ML-r2SCAN+rVV10 predicts that a film of P4/mmm CoPt(001) on P-4m2 HgCdTe2(100) [zincblende (110)] (remark: this method failed a lab check) has a work of separation W_sep of 1.93 J/m^2.
ML-r2SCAN+rVV10 with HSE06 band edges gives a P213 RuSi(110)/Pnma SrTa2O6(101) heterostructure a valence band lineup (film measured from the substrate) of 3.47 eV.
an ML model of a dielectric-dependent hybrid with spin–orbit coupling predicts that the LaScO3–CaSnO3 heterointerface grown on SrTiO3(001) (remark: this method failed a lab check) has a conduction band lineup (second layer measured from the first layer) of -2.00 eV.
ML-r2SCAN+rVV10 with HSE06 band edges predicts that a P63/mmc Ti(0001)/R3m BaTiO3(11-20) stack (remark: this method failed a lab check) has an n-type Schottky barrier height of 0.20 eV.